Values estimated by a neural network for real and hypothetical materials:

Calculations on Ac4 Ag1 In1 S8 in F-43m with ML-r2SCAN yield a vibrational contribution to the free energy at 100 K of 22 meV atom⁻¹.
Calculations on Pt1 Si2 Y2 in C2/m with ML-r2SCAN yield a vibrational contribution to the free energy at 100 K of 31 meV atom⁻¹.
With ML-r2SCAN, we obtain for Ra1 S4 Y2 in Pbca a vibrational contribution to the free energy at 100 K of 28 meV atom⁻¹.
Calculations on La1 Li1 O2 in I4_1/amd with ML-r2SCAN yield a vibrational contribution to the free energy at 100 K of 51 meV atom⁻¹.
Calculations on Ag6 Ge2 O7 in P2_1 with ML-r2SCAN yield a vibrational contribution to the free energy at 100 K of 45 meV atom⁻¹.
Calculations on K3PaO4 in I4/mmm with ML-r2SCAN+U yield a vibrational contribution to the free energy at 100 K of 40 meV atom⁻¹.
With ML-r2SCAN+rVV10, we obtain for GaAl3Te6 in P-1 a vibrational contribution to the free energy at 100 K of 21 meV atom⁻¹.
With ML-r2SCAN, we obtain for Cr3RuRh4 in I4/mmm a vibrational contribution to the free energy at 100 K of 31 meV atom⁻¹.
Calculations on Ba3 Li2 S4 in C2/m with ML-r2SCAN+rVV10 yield a vibrational contribution to the free energy at 100 K of 30 meV atom⁻¹.
With ML-r2SCAN+U, we obtain for Be1 Mn1 O6 Ru1 in P312 a vibrational contribution to the free energy at 100 K of 80 meV atom⁻¹.
Calculations on delta-Cd(IO3)2 with ML-r2SCAN yield a vibrational contribution to the free energy at 100 K of 57 meV atom⁻¹.
Calculations on Al1 Hf1 Si1 in P6_3/mmc with ML-r2SCAN yield a vibrational contribution to the free energy at 100 K of 38 meV atom⁻¹.
Calculations on Ag1 H4 N3 O2 Pb4 in C2/c with ML-r2SCAN+rVV10 yield a vibrational contribution to the free energy at 100 K of 116 meV atom⁻¹.
Calculations on Bi1 Ca1 O20 P7 in C2/c with ML-r2SCAN yield a vibrational contribution to the free energy at 100 K of 96 meV atom⁻¹.
With ML-r2SCAN, we obtain for B6 P1 in R-3m a vibrational contribution to the free energy at 100 K of 129 meV atom⁻¹.
With ML-r2SCAN, we obtain for Au1 Bi1 La1 in R-3m a vibrational contribution to the free energy at 100 K of 3 meV atom⁻¹.
Calculations on Al1 In1 O17 Pb7 Pt7 in P1 with ML-r2SCAN yield a vibrational contribution to the free energy at 100 K of 49 meV atom⁻¹.
With ML-r2SCAN, we obtain for Cl1 Dy2 O4 Sc1 in P4/mmm a vibrational contribution to the free energy at 100 K of 53 meV atom⁻¹.
Calculations on Cu1 Li2 O2 in R-3m with ML-r2SCAN+U yield a vibrational contribution to the free energy at 100 K of 70 meV atom⁻¹.
With ML-r2SCAN+rVV10, we obtain for BaMnBiF in P4/nmm a vibrational contribution to the free energy at 100 K of 18 meV atom⁻¹.
Calculations on Be1 H2 in P4_2/mnm with ML-r2SCAN yield a vibrational contribution to the free energy at 100 K of 181 meV atom⁻¹.
With ML-r2SCAN, we obtain for Mg6Zr4W5Se5O35 in R-3 a vibrational contribution to the free energy at 100 K of 68 meV atom⁻¹.
Calculations on O3 Sn2 in Cmcm with ML-r2SCAN+rVV10 yield a vibrational contribution to the free energy at 100 K of 57 meV atom⁻¹.
Calculations on Fe1 Mn1 O6 Sb1 in P312 with ML-r2SCAN yield a vibrational contribution to the free energy at 100 K of 75 meV atom⁻¹.
With ML-r2SCAN, we obtain for Ag2B2Mo3O9 in Pca21 a vibrational contribution to the free energy at 100 K of 82 meV atom⁻¹.
Calculations on Fe5 Nb4 O16 in Cc with ML-r2SCAN+U yield a vibrational contribution to the free energy at 100 K of 65 meV atom⁻¹.
Calculations on ZnBiAsSe in R3m with ML-r2SCAN+rVV10 yield a vibrational contribution to the free energy at 100 K of 15 meV atom⁻¹.
Calculations on Cr1 Cs1 F6 Sr1 in P2_1/c with ML-r2SCAN+U yield a vibrational contribution to the free energy at 100 K of 42 meV atom⁻¹.
Calculations on Nd6MoO12 in R-3 with ML-r2SCAN yield a vibrational contribution to the free energy at 100 K of 54 meV atom⁻¹.
Calculations on K4PbO3(O2) in P-1 with ML-r2SCAN yield a vibrational contribution to the free energy at 100 K of 39 meV atom⁻¹.
Calculations on Cs2BeTiS4 in Fddd with ML-r2SCAN yield a vibrational contribution to the free energy at 100 K of 34 meV atom⁻¹.
Calculations on Ce1 Mo1 O4 in C2/c with ML-r2SCAN yield a vibrational contribution to the free energy at 100 K of 61 meV atom⁻¹.